Surrogate-model predictions

## diamond (C), P_C-Na_i pair
ML-HSE06 hybrid DFT results
Eb for (P_C–Na_i)^× formed from P_C^× + Na_i^• + e⁻ (energy cost of separating the pair): 1.39 eV

## 4H-CSi in P63mc, complex formed by lithium at the carbon position and vanadium at the silicon position
ML-predicted HSE06 hybrid DFT results
Eb for neutral defects (energy cost of separating the pair): 2.05 eV